compound, space group, case, functional, remark, result
ScZnIr6, P4/mmm, -, ML-r2SCAN, -, phonon free energy F_ph(1000 K) -429 meV/atom
La4Rh4Ge3, C2/c, -, ML-r2SCAN, -, ρ·λ 47.2 ×10⁻¹⁶ Ω m²
Sm3TeO6(BO3), P6_3, -, ML-r2SCAN, 4f levels left out, bandgap pressure coefficient α_P 32 meV/GPa
TaPd6Pt, P4/mmm, -, ML-r2SCAN, -, spectral position of the reflectivity minimum 577 nm
ZnBa3RhO6, R-3c, -, ML-r2SCAN, -, phonon free energy F_ph(100 K) 43.8 meV/atom
Bi(0001) on LaGaO3(120) (orthorhombic perovskite structure), -, -, ML-r2SCAN+rVV10, this method failed a lab check, work of adhesion (capped at twice the metal surface energy) 0.386 J m⁻²
Cs4SrCd3F12, Im-3m, -, ML-r2SCAN+SOC, -, E_g (r2SCAN+SOC) 4.67 eV
CsOs2O6, P-1, -, ML-r2SCAN, -, maximum integrated spin magnetization within an atomic sphere 0.49 Bohr magnetons
Y4NTe2S, P2/m, -, ML-r2SCAN, -, mean sound velocity v_m 3.37 km s⁻¹
Y2Ti2Co2Al5, P2/m, -, ML-r2SCAN, -, maximum on-site magnetic moment 0.92 Bohr magnetons
WRe3C4, P-6m2, -, ML-r2SCAN, -, L* 72.5
Ba2Pt8In, Amm2, -, ML-r2SCAN, -, ρλ figure of merit along the worst transport axis 30.8 ×10⁻¹⁶ Ω m²
MgAg5, Cmmm, -, ML-r2SCAN, -, Im ε_inter at ħω = 1.5 eV 2.02
Ca3Pd4Ga4, I-43m, -, ML-r2SCAN, -, volume-normalized absorption cross section of a small nanosphere in water (400–700 nm) 29.4 μm²/μm³
SrZn2P2 (10-11) [P-3m1]/GaN (110) [F-43m] interface, -, -, ML-r2SCAN+rVV10, -, dipole potential step across the interface -0.79 eV
Mg4Ta2O9, P2_1/c, oxygen-site vacancy, ML-HSE06, further charges may be stable, (1-/0) defect level below the bottom of the conduction band 0.46 eV